Properties predicted by machine learning.

TiSn₉O₂₀ (C2/m), Sn_Ti–Ti_Sn double antisite, charge: 0 / ML-DFT (r2SCAN) / close anti-site pair energy -0.1 eV
TiB₂ (P6/mmm), B_Ti–Ti_B double antisite, charge: 0 / ML-DFT (r2SCAN) / close anti-site pair energy 12.5 eV
CeSi3O8 (P-1), Ce and Si on each other's sites, charge: 0 / ML-DFT (r2SCAN) / close anti-site pair energy 3.2 eV
Nd2AgHg3 (Fmmm), Hg and Nd on each other's sites, charge: 0 / ML-DFT (r2SCAN) / close anti-site pair energy 1.8 eV